| compound | functional | remark | E$_{form}$ [eV/atom] |
|---|---|---|---|
| amorphous Si51N16H26Ta7 at 2.020 g/cm³ | ML-r2SCAN+rVV10 | a learned potential made the glass | -0.23 |
| amorphous Mg$_{0.44}$Nb$_{0.37}$W$_{0.19}$O$_{1.935}$ | ML-r2SCAN+rVV10 | a learned potential made the glass | -2.74 |
| Fe$_{73}$Si$_{5}$Ti$_{22}$ glass | ML-r²SCAN | a learned potential made the glass | -0.02 |
| amorphous As$_{16}$Bi$_{18}$Se$_{66}$ | ML-r2SCAN+rVV10 | a learned potential made the glass | -0.09 |
| amorphous Hf63Al25Ti12 oxide | ML-r2SCAN+rVV10 | a learned potential made the glass | -3.57 |
| amorphous B$_{26}$Co$_{37}$Si$_{37}$ | ML-r²SCAN | a learned potential made the glass | -0.06 |
| amorphous Si83Mg17 oxynitride with 38% N | ML-r2SCAN+rVV10 | a learned potential made the glass | -2.17 |
| amorphous Ti$_{0.66}$Hf$_{0.29}$Zr$_{0.05}$O$_{2}$ | ML-r2SCAN+rVV10 | a learned potential made the glass | -3.45 |
| amorphous Si$_{0.77}$Na$_{0.13}$Ga$_{0.1}$O$_{1.755}$ | ML-r2SCAN+rVV10 | a learned potential made the glass | -2.83 |
| B$_{3}$Co$_{92}$W$_{5}$ glass | ML-r²SCAN | a learned potential made the glass | 0.15 |
| B$_{23}$Fe$_{69}$Zr$_{8}$ glass | ML-r²SCAN | a learned potential made the glass | -0.02 |
| amorphous Hf$_{0.57}$Sn$_{0.43}$O$_{2}$ | ML-r2SCAN+rVV10 | a learned potential made the glass | -2.85 |